Estimates, from a fitted model

Columns: ML-estimated thermal conductivity [W/(m K)]; ML-estimated characteristic Debye temperature [kelvin]; ML-estimated modulus of elasticity [GPa]
F8K2LuY | 2.74 328 68
Pr2Ru3S12 | 3.41 338 109
BiMnNdO | 3.25 212 76
AgFe2LiS4 | 3.88 255 41.8
AlCuLu | 28.1 300 126
Rb2TiTeO6 | 2.47 419 138
Na3Se4 | 0.91 205 27.8
AgGe2Na5O7 | 1.75 350 56
Al0.83B0.17N | 10.4 937 326
Al2Ni3S2 | 14.1 370 126
Mg0.1Fe1.9SiO4 | 2.96 521 138
Eu4O8Pt | 3.57 349 159
CuSb3 | 3.56 219 64
O5Rb5Sb | 1.01 197 31.6
EuSb2Sr2 (P-3m1, No. 164) | 1.94 196 53
Fe3O6W | 2.66 400 133
Ge2Pd (Pnnm, No. 58) | 24.2 276 112
InMgP5SnSr3 | 1.23 298 76
Li4.54Cs0.46TlO4 | 2.58 395 96
Li3ScF6 | 3.50 524 85
Cl3F6Ho | 1.15 186 22.4
Si0.7Sn0.3Se2 | 1.62 172 26.3
Zn0.87Mn0.13In2Se4 | 2.40 206 47.9
Gd2NiO5Sr | 2.32 366 171
B2CaN12Si7 | 9.4 862 284
Cl19Cs7Sb4 | 0.407 150 18.1
F5Rb2Y | 1.63 246 38.4
LiSe (I4/mcm, No. 140) | 1.61 258 39.9
NiGe3As4 | 7.6 313 97
SmAgSe2 (Fm-3m) | 0.87 208 63
Tm4Sn3O12 | 2.42 457 228
Pb0.9Ge0.1F2 (Pnma) | 0.77 188 40.9